In place of calculations or measurements, all entries below give a machine-learned model's estimate of what the named method would yield. Some random noise has been added.

The binding energy (positive if they attract) (between neutral defects) obtained with ML-predicted HSE06 for a complex of substitutional Pt on the Zn site and interstitial Cr ($\mathrm{Pt_{Zn}}$–$\mathrm{Cr_{i}}$) in zinc blende ZnS is 1.8 eV.
Method: ML-predicted HSE06; property: complex binding energy (neutral pair from neutral constituents, isolated defects minus complex); structure: the O–Re complex (O_{i}–Re_{In}) in indium gallium zinc oxide (#10, long-range-ordered alloy); value: about 1.09 eV.
The relaxed film-substrate work of separation for In(101) bonded to MgB2(10-11) with 3.0e14 H atoms per square centimetre in between (remark: this method has passed no lab check, and failed one on pairs that react), according to ML-predicted r2SCAN+rVV10, is 1.1 J m-2.
The value we adopt for the ML-predicted HSE06 pair binding energy for neutral pair from neutral constituents (energy released on pairing) of the nitrogen–palladium complex (Nᵢ–Pd_Mg) in MgO (magnesium monoxide) is about 5.0 eV.
System: La on Ge's site next to Re on Ge's site in diamond-cubic Ge (Fd-3m); functional: ML-predicted HSE06; binding energy (positive if they attract) (between neutral defects): 2.1 eV.
